ML estimates for materials that may not exist

Compound, Space group, Case, Method, Remark, Result
GaRuSbO6, "P-31c, No. 163", -, ML-r²SCAN+U, without LO-TO splitting, highest phonon wavenumber at q = 0 (without LO–TO splitting) 728 1/cm
YSnF7, "Cmce, No. 64", -, ML-r²SCAN+rVV10, -, electron effective mass m* 0.78 mₑ
K3Ac3PaS8, R-3m, -, ML-r²SCAN+rVV10, -, K_0 35.8 GPa
Ge10H12S4, "P-1, No. 2", -, ML-hybrid DFT (HSE06), -, predicted energy gap 2.46 eV
GeIrSe3O7, "Cmmm, No. 65", (0 1 0) slab, ML-r²SCAN+rVV10, -, work function 5.26 eV
KZnScSe3, "Cmcm, No. 63", -, ML-DFT (r2SCAN), -, formation energy from the elements -1.53 eV per atom
"Pnma NiGe(001) on Fm-3m PbS(100), fit 2", -, -, ML-r²SCAN+rVV10 with HSE06 band edges, this method failed a lab check, Schottky barrier Φ_n -0.16 eV
"amorphous Al2O3-La2O3-SiO2 (30.2 mol% Al2O3 and 28.6 mol% La2O3, balance SiO2)", -, -, ML-DFT (r2SCAN), a learned potential made the glass, formation energy -3.34 eV per atom
TlSmSe2, "R-3m, No. 166", -, ML-DFT (r2SCAN), -, formation energy from the elements -1.61 eV per atom
amorphous S31Sb59Se10, -, -, ML-r²SCAN with HSE06's shift, a learned potential made the glass; this method failed a lab check, predicted Tauc gap 0.63 eV
SnSe (100) [Pnma] covered by K3OI (100), -, -, ML-r²SCAN+rVV10, this method failed a lab check, work of separation (WoS) 0.99 J/m²
largely disordered Ta3Ba on a-SiO2, -, -, ML-DFT (r2SCAN), a learned potential made the glass; this method failed a lab check, EWF 2.85 eV
AlGaAs2 (112) [zincblende (110)] covered by cubic ZnS (100), -, -, ML-r²SCAN+rVV10, this method failed a lab check, work of separation (WoS) 1.03 J/m²
face-centered tetragonal In, -, dilute Ir solute, ML-DFT (r2SCAN), -, solution energy referenced to the solute's elemental chemical potential 0.75 eV
GeAs, "I41md, No. 109", (1 1 0) slab, ML-DFT (r2SCAN), -, surface energy σ 0.47 J/m²
ZrN deposited on AlGaN2 (10-10), -, -, ML-r²SCAN with HSE06 band edges, this method failed a lab check, Schottky barrier Φ_n 1.43 eV
Ti5NbFe4, I422, -, ML-DFT (r2SCAN), -, formation energy from the elements -0.08 eV per atom
ScNb7Mo6C11, "Pnn2, No. 34", -, ML-DFT (r2SCAN), -, shear modulus 172 GPa
Cl in Ag at 400 K, -, -, ML-DFT (r2SCAN), -, Gibbs energy of GB segregation -0.54 eV
Ba0.5Sr0.5HfO3/PbHfO3 heterojunction on a (001) LaScO3 substrate, -, -, an ML model of a dielectric-dependent hybrid+SOC, this method failed a lab check, valence band step from PbHfO3 to Ba0.5Sr0.5HfO3 -1.22 eV
ordered Zr0.875Ti0.125TaS3N, "P1, No. 1", -, ML-hybrid DFT (HSE06), without LO-TO splitting, highest phonon wavenumber at q = 0 (without LO–TO splitting) 739 1/cm
MgAl2TeSe3, "P1, No. 1", "Al-on-Se antisite defect, in the growth that favours it most", ML-r²SCAN with HSE06 band edges, further charges may be stable, ΔH_f (E_F = E_VBM + E_g/2) 3.06 eV
amorphous Ni71Nb29 oxide, -, -, ML-DFT (r2SCAN), a learned potential made the glass, static relative permittivity 16.7
amorphous Ti0.63Ge0.27Si0.1O2, -, -, ML-DFT (r2SCAN), a learned potential made the glass, static relative permittivity 15.6
TiCoPt2, P4/mmm, -, ML-DFT (r2SCAN), -, Drude plasma frequency 3.21 eV
KSc(SeO4)2, "C2/m, No. 12", Mg at the Sc position, ML-hybrid DFT (HSE06), further charges may be stable, (0/-) level relative to the valence band maximum 0.87 eV
cubic double perovskite Ba2YbTaO6, -, -, ML-r²SCANh, -, formation energy from the elements -3.42 eV per atom
BaZr3N4, "P63/mmc, No. 194", "neutral N vacancy, N-rich", ML-DFT (r2SCAN), -, E_form 3.51 eV
amorphous Ge22Ir10S25Se43, -, -, ML-hybrid DFT (HSE06), a learned potential made the glass, predicted band gap excluding tail states 2.45 eV
"amorphous TiO2-ZrO2-Al2O3 (32.8 mol% ZrO2 and 2.6 mol% Al2O3, balance TiO2)", -, -, ML-r²SCAN+rVV10, a learned potential made the glass, formation energy -3.42 eV per atom
1L-MoSe2 in contact with Pb (110), -, -, ML-r²SCAN+rVV10 with HSE06 band edges, this method failed a lab check, Schottky barrier Φ_n 0.45 eV
BiPd2Ge3, "P-3m1, No. 164", (0001) slab, ML-DFT (r2SCAN), -, O adsorption energy (r2SCAN) 0.92 eV